Estimates, from a fitted model

ML-estimated high-frequency dielectric constant
CdGaGe₇N₁₁: 4.9
Hf₀.₇₈Y₀.₂₂O₁.₉: 4.2
InAl₂As₃: 9
Fm3̄m Cd₀.₉₆Zn₀.₀₄O: 5.3
Cs₆Tb₂PtBr₁₆: 3.1
Bi₀.₄₃Y₀.₅₇VO₄: 4.8
Ag₀.₇₅Na₀.₂₅I: 4.3
iron trihydride: 7.4
CdAs₂O₄: 3.9
Sr₂CaSb₂: 7.8
CaNaF₃: 1.9
Nb2ZnPb3O9: 5.9
SrAgSb₀.₉₇S₀.₀₃: 13
Eu₇Hf₃O₁₅: 4.2
FeAsSe₃: 11
Pb0.88Sn0.12Te: 34